Estimated by a model fitted to DFT

rhombohedral LaCuO3 (01-12)/cubic MgAu (111) stack by ML-estimated r2SCAN+rVV10 → work of separation 4.6 J/m²
Pm-3m TbMg(100) on Fm-3m ThP(100) by ML-estimated r2SCAN+rVV10 → work of separation 1.9 J/m²
β-Ta2N (10-10)/cubic Nb3Sn (110) stack by ML-estimated r2SCAN+rVV10 → work of separation 5.1 J/m²
Cmcm VB(010) on I4/mcm Ta2B(211) by ML-estimated r2SCAN+rVV10 → work of separation 5.6 J/m²